Predictions of a model fitted to DFT for real and hypothetical materials (not calculations)

[ML-r²SCAN] LaMg2ScO5 (lanthanum magnesium scandium oxide) [P2_1/c]: ε(0) = 23.8
[ML-r²SCAN] Ni12Be3Si (nickel beryllium silicide) [Im-3m]: heat of formation = -0.24 eV/atom
[ML-r2SCAN+rVV10] amorphous N79Al16B5 oxynitride with 12% N (remark: a learned potential made the glass): gravimetric density = 3.16 g cm⁻³
[ML-r²SCAN] NbMo3N6 (niobium molybdenum nitride) [P6_3/mcm]: bulk modulus = 288 GPa
[ML-r²SCAN] KFePdO3 (potassium iron palladium oxide) [C2/m], at T = 300 K: phonon thermal conductivity of the isotopically pure crystal = 4.8 W/m·K
[ML-r2SCAN+D3] a-AsSbSeS (atomic ratio As:Sb:Se:S = 6:8:68:18) (remark: a learned potential made the glass): formation energy per atom (ΔEf) = 0.04 eV/atom
[ML-r2SCAN+rVV10 with HSE06 band edges] monolayer ZrNCl on IrTe2 (remark: this method failed a lab check): Schottky barrier Φn = 0.45 eV
[ML-r²SCAN] Al2SnTe [I-42d]: mean κ_lat at 300 K with no phonon–isotope scattering (r2SCAN phonon BTE) = 18.6 W/m·K